Machine-learning estimates, not calculations

Formula, Space group, System, Method, Remark, (0/+) donor level above the valence band [eV]
4H-SiC, "P63mc, No. 186", Mn interstitial paired with a Li atom occupying a C lattice site (Mn_i–Li_C), ML-estimated DFT-HSE06, shallow levels aren't counted, 1.1